Properties predicted by machine learning (not calculations):

Task: estimate the ML-r2SCAN result for monoclinic Na2Tm2B2SeO10 (space group P21/c).
Answer: shear modulus μ 56 GPa

Q: What does ML-r2SCAN+rVV10 give for the (010) surface of OsVO3(OF) (space group P-1)?
A: The ionization potential is 6.9 eV.